- LaRhZn₃ (space group P2₁/m): ML-DFT (r2SCAN) (remark: without LO-TO splitting) maximum zone-center phonon frequency (no LO-TO splitting) 221 cm-1
- Ca₂Zn(SeO₄)₂·2H₂O (space group P2₁/c): ML-r²SCAN+U (remark: without LO-TO splitting) maximum zone-center phonon frequency (no LO-TO splitting) 3581 cm-1
- HgZnSe2 (space group P-4m2): ML-r²SCANh (remark: without LO-TO splitting) maximum zone-center phonon frequency (no LO-TO splitting) 203 cm-1
- Y₃SbP₂ (space group Pmmn): ML-DFT (r2SCAN) (remark: without LO-TO splitting) maximum zone-center phonon frequency (no LO-TO splitting) 302 cm-1
- Au₂CuPS₄ (space group I4̄): ML-r²SCAN+rVV10 (remark: without LO-TO splitting) maximum zone-center phonon frequency (no LO-TO splitting) 483 cm-1
- BiRhS (space group P2₁3): ML-DFT (r2SCAN) (remark: without LO-TO splitting) maximum zone-center phonon frequency (no LO-TO splitting) 312 cm-1
- bismuth bromide (space group P2₁2₁2₁): ML-r²SCAN+rVV10 (remark: without LO-TO splitting) maximum zone-center phonon frequency (no LO-TO splitting) 183 cm-1
- KTlVBr7 (space group Cmcm): ML-r²SCAN+rVV10 (remark: without LO-TO splitting) maximum zone-center phonon frequency (no LO-TO splitting) 285 cm-1
- Sr₆ScAlCo₆SiO₂₀ (space group P1̄): ML-r²SCAN0 (remark: without LO-TO splitting) maximum zone-center phonon frequency (no LO-TO splitting) 929 cm-1
- InIr₃C₂ (space group P6₄22): ML-DFT (r2SCAN) (remark: without LO-TO splitting) maximum zone-center phonon frequency (no LO-TO splitting) 824 cm-1
- beta-potassium tetrafluoroargentate(II): ML-DFT (r2SCAN) (remark: without LO-TO splitting) maximum zone-center phonon frequency (no LO-TO splitting) 441 cm-1
- rubidium selenide (space group Fm3̄m): ML-HSEsol (remark: without LO-TO splitting) maximum zone-center phonon frequency (no LO-TO splitting) 112 cm-1
- Rb2Cd(TeO3)2 (space group R-3m): ML-DFT (r2SCAN) (remark: without LO-TO splitting) maximum zone-center phonon frequency (no LO-TO splitting) 770 cm-1
- CaSn(CO₃)₂ (space group R3̄): ML-DFT (r2SCAN) (remark: without LO-TO splitting) maximum zone-center phonon frequency (no LO-TO splitting) 1424 cm-1
- Sr₃B₆WC₆N₁₈ (space group P3̄m1): ML-DFT (r2SCAN) (remark: without LO-TO splitting) maximum zone-center phonon frequency (no LO-TO splitting) 2342 cm-1
- YZn₂ (space group P3̄m1): ML-DFT (r2SCAN) (remark: without LO-TO splitting) maximum zone-center phonon frequency (no LO-TO splitting) 199 cm-1
- K2B3N4H (space group P21/c): ML-DFT (r2SCAN) (remark: without LO-TO splitting) maximum zone-center phonon frequency (no LO-TO splitting) 2833 cm-1
- Sr₃Sn₂As₄ (space group P2₁/c): ML-HSEsol (remark: without LO-TO splitting) maximum zone-center phonon frequency (no LO-TO splitting) 242 cm-1
- ZnScPS (space group R3m): ML-DFT (r2SCAN) (remark: without LO-TO splitting) maximum zone-center phonon frequency (no LO-TO splitting) 371 cm-1
- NaPb2I5 (space group Cmmm): ML-r²SCAN+rVV10 (remark: without LO-TO splitting) maximum zone-center phonon frequency (no LO-TO splitting) 139 cm-1
- La₈Mg₄Mn₃ReO₂₄ (space group P1̄): ML-PBEsol+U (remark: without LO-TO splitting) maximum zone-center phonon frequency (no LO-TO splitting) 717 cm-1
- BiCaF₅ (space group C2/c): ML-DFT (r2SCAN) (remark: without LO-TO splitting) maximum zone-center phonon frequency (no LO-TO splitting) 476 cm-1
- Mn₅O₁₂ (space group C2): ML-r²SCAN+U (remark: without LO-TO splitting) maximum zone-center phonon frequency (no LO-TO splitting) 898 cm-1
- Sr₂Ac₃Mg₄Nb₃N₁₂ (space group C2/m): ML-DFT (r2SCAN) (remark: without LO-TO splitting) maximum zone-center phonon frequency (no LO-TO splitting) 844 cm-1